# Values estimated by a neural network (not simulated directly)

With ML-DFT (r2SCAN), we obtain for Ni5Te4 (space group I-42m) a longitudinal wave speed c_L of 3.89 km s⁻¹.
With ML-DFT (r2SCAN), we obtain for Fe2O2F3 (space group C2/c) a longitudinal wave speed c_L of 6.56 km s⁻¹.
Calculations on Ti3HfRh4 (space group P4/mmm) with ML-DFT (r2SCAN) yield a longitudinal wave speed c_L of 5.10 km s⁻¹.
With ML-DFT (r2SCAN), we obtain for Sn6Ge4Pd15Rh15 (space group Pmmm) a longitudinal wave speed c_L of 5.00 km s⁻¹.
Calculations on Nb₄AuN₂Al (space group No. 187) with ML-DFT (r2SCAN) yield a longitudinal wave speed c_L of 6.14 km s⁻¹.
With ML-DFT (r2SCAN), we obtain for Zr5Ni4Zn (space group P4/mmm) a longitudinal wave speed c_L of 4.96 km s⁻¹.
Calculations on Hf₅Rh₄Zn (space group No. 123) with ML-DFT (r2SCAN) yield a longitudinal wave speed c_L of 4.17 km s⁻¹.
Calculations on Sc₆Ge₂B₉As₃Se₁₀ (space group No. 14) with ML-r²SCAN+rVV10 yield a longitudinal wave speed c_L of 5.06 km s⁻¹.